Machine-learned estimates follow: all values approximate what the named method would give, and none is a calculation or measurement. Some random noise has been added.

If you need the total complex binding energy (summed formation energies of the neutral constituents minus that of the neutral cluster) for the Se2Ga2V cluster in diamond-cubic Ge (Fd-3m), ML-hybrid DFT (HSE06) gives 5.7 eV.
ML-hybrid DFT (HSE06) puts the binding energy of the complex for neutral defects (isolated defects minus complex) for Ca on Ge's site next to Ru on Ge's site in zinc-blende SiGe (F-43m, an ordered alloy) at 0.7 eV.
Evaluating the solute segregation energy (energy with the dopant at its preferred interface site less that with it in the semiconductor) for an interstitial Nb atom placed at the Sr (fcc)-on-Si (111) interface (remark: an idealized interface) with ML-DFT (r2SCAN) gives about -0.8 eV.
We consider the Hf–Cu complex (Hf_Ge–Cu_i) in Ge, for which the ML-hybrid DFT (HSE06) binding energy (positive if they attract) (between neutral defects) is about 0.96 eV.
Entry for a single Cu interstitial bound to the dopant-decorated vacancy Ga2V in diamond cubic Si (Fd-3m): ML-hybrid DFT (HSE06) neutral-interstitial binding energy = 3.39 eV.
We consider a pair made of a W interstitial defect and a Ru interstitial defect in zinc-blende Si0.5Ge0.5 (#216, chemically ordered alloy), for which the ML-hybrid DFT (HSE06) binding energy Eb (isolated defects minus complex) for neutral defects is 1.1 eV.
The segregation energy per atom (most stable interface position minus a position inside the semiconductor) for one S atom in place of a host Si atom at the boundary between Si (100) and a film of a-HfO2 (remark: an idealized interface; a learned potential made the glass), according to ML-DFT (r2SCAN), is -1.2 eV.
Method: ML-DFT (r2SCAN); property: dopant segregation energy (best interface site relative to the semiconductor interior, negative if the interface is preferred); structure: P on a host lattice site at the interface that Si (100) forms with alpha-FeSi2 (remark: an idealized interface); value: -0.92 eV.
Going by ML-DFT (r2SCAN), the interface segregation energy (referenced to the dopant inside the semiconductor, negative if the best interface site attracts it) for the Ru/SiGe (100) heterointerface hosting one W atom in an interstitial position (remark: an idealized interface) should be about -3.3 eV.
The interfacial segregation energy that ML-DFT (r2SCAN) assigns to the B-on-Si substitution at the interface of Si (110) with an overlayer of Mo3Ge (remark: an idealized interface) is -0.54 eV.
Based on ML-DFT (r2SCAN), the impurity-modified work of separation for the Ag (111)/Ti-terminated Mn5Si3-structured Ti5Si3 (0001) stack with Mg impurities at 6.3e14 cm⁻² between the layers (remark: not checked against measurements) is estimated at about 2.4 J/m².
The interstitial detachment energy (cost of moving the added interstitial far from the cluster, all species neutral) for diamond cubic elemental silicon (Fd-3m, cubic) containing an interstitial Ru atom attached to the BiV cluster, according to ML-hybrid DFT (HSE06), is 2.94 eV.
